Task: estimate the ML-r²SCAN result for a neutral Al monovacancy (V_Al) in Ru2GaAl (P4/mmm, no. 123) (Al-rich conditions).
Answer: energy of formation 4.1 eV

Q: What does ML-r2SCAN with HSE06 band edges give for interstitial Cu in CuCd4O5 (C2) (remark: further charges may be stable)?
A: The trap level Et − Ev (+1/0) is 1.2 eV.

Task: estimate the ML-r2SCAN and r2SCAN+rVV10 result for ZnGe2Si2S2 (C2, no. 5).
Answer: ion-clamped dielectric constant 10

Q: What does ML-r2SCAN+rVV10 give for C15H9ClO2 (P-1, no. 2)?
A: The estimated energy band gap is 2.4 eV.

Task: estimate the ML-r²SCAN result for a (001)-oriented Mg2Sc2O5 surface (P2/m, no. 10) (from the bulk band edges).
Answer: VBM depth below vacuum 6.5 eV

Task: estimate the ML-r²SCAN result for AcThPaO6 (Imm2, no. 44).
Answer: electron effective mass m* 9 mₑ

Q: What does ML-r2SCAN+rVV10 give for CuPd(110)/PtSi(210) (remark: this method failed a lab check)?
A: The work of separation (WoS) is 3.1 J m-2.

Q: What does ML-r²SCAN give for a (01-15)-oriented PrHf2Fe9 surface (R3m, no. 160)?
A: The surface formation energy is 2.1 J m-2.

Q: What does ML-HSE06 with spin–orbit coupling give for the junction between In0.5625Al0.1875Ga0.25As0.625P0.375 and In0.3125Ga0.6875As0.75Sb0.25 grown on InP(001) (remark: this method failed a lab check)?
A: The CBO (second layer − the first layer) is -0.2 eV.

Q: What does ML-r²SCAN give for amorphous 58.6SnO2–26.2TeO2–10.5SiO2–4.7Al2O3 (mol%) (remark: a learned potential made the glass)?
A: The static dielectric constant ε0 is 13.

Task: estimate the ML-r²SCAN result for MnCu3Au2 (Fddd).
Answer: resistivity ρ at 300 K 8 micro-ohm cm

Task: estimate the ML-r²SCAN result for ilmenite KSbO3.
Answer: κL (avg., isotopically pure, 300 K, r2SCAN-BTE) 7 W/m·K

Task: estimate the ML-r²SCAN result for La3GaO (Pm-3m, no. 221).
Answer: shear modulus 40 GPa

Q: What does ML-r2SCAN+rVV10 with HSE06 band edges give for hexagonal CdBr2(0001) [4H polytype] grown on tetragonal HfO2(001)?
A: The VBO (film − the substrate) is 1.0 eV.

Q: What does ML-r²SCAN give for Hf3Tl on a-ZrO2 (remark: a learned potential made the glass)?
A: The unrelaxed work of separation is 3.2 J m-2.

Q: What does ML-HSE06 with spin–orbit coupling give for the junction between ZnxCd1−xSe (x = 0.375) and Hg0.125Cd0.875S0.6875Se0.3125 grown on InP(001) (remark: this method failed a lab check)?
A: The VBO (first layer − the second layer) is 0.3 eV.